# Values estimated by a neural network for real and hypothetical materials

ML-r2SCAN gives monoclinic SrBiGaS4 (P21/m, monoclinic) (remark: without LO-TO splitting) a highest optical phonon frequency at Γ of 370 cm^-1.
ML-r2SCAN gives rhombohedral Y6WO12 (R-3, rhombohedral) a hole effective mass mp* of 4.3 m0.
ML-r²SCAN+rVV10 gives 1L-ZrNCl on a 1T-TaS2 electrode a work per unit area to rigidly separate the interface of 0.24 J m⁻².
ML-r²SCAN+rVV10 gives 1L-SnO on a TiS2 electrode a work per unit area to rigidly separate the interface of 0.25 J m⁻².
ML-r²SCAN+rVV10 predicts that a-Ga21.2Bi17.1Al6.8O29.7N25.3 (remark: a learned potential made the glass) has a mass density of 6.44 g/cm3.
ML-r²SCAN+rVV10 gives rhombohedral Rb3Au3As2 (R-3m, rhombohedral) a formation enthalpy of -0.54 eV atom⁻¹.
ML-HSE06, on the structure from r²SCAN+U predicts that orthorhombic RbTiAgF6 (Imma, orthorhombic) has an optical permittivity ε_opt of 2.30.
ML-r2SCAN predicts that triclinic Ba4B8TeO19 (P-1, triclinic) has an optical permittivity ε_opt of 2.96.
ML-r2SCAN gives amorphous Si78Al14Zr8 oxide (remark: a learned potential made the glass) a dielectric constant κ (static) of 4.71.
ML-r²SCAN+rVV10 predicts that amorphous germanium-antimony-tellurium (28 at.% Ge, 28 at.% Sb and 44 at.% Te) (remark: a learned potential made the glass) has a mass density of 5.73 g/cm3.
ML-r²SCAN with HSE06 band edges gives ZnO (10-10) with a Ga overlayer (remark: this method failed a lab check) an Ec − EF at the interface of -0.17 eV.
ML-r²SCAN, from the Fermi surface gives hexagonal Y2NRu (P63/mmc, hexagonal) a directionally averaged Drude plasma energy of 3.65 eV.
ML-r²SCAN+rVV10 predicts that amorphous lead-sulfur (38 at.% Pb and 62 at.% S) (remark: a learned potential made the glass) has a Young's modulus of 22.4 GPa.
ML-r²SCAN+rVV10 on a learned potential's paths gives Se migration by the vacancy mechanism in Cs2SeS (P31m) (charge: 2, path: the easiest) an activation energy for migration of 0.74 eV.
ML-r2SCAN gives tetragonal LaAl47Si16 (I4/mmm, tetragonal) a modulus of rigidity of 25.3 GPa.
ML-r²SCAN+rVV10 with HSE06 band edges gives 1L-HfS2 on a Ti (10-11) electrode (remark: this method failed a lab check) an Ec − EF at the interface of 0.54 eV.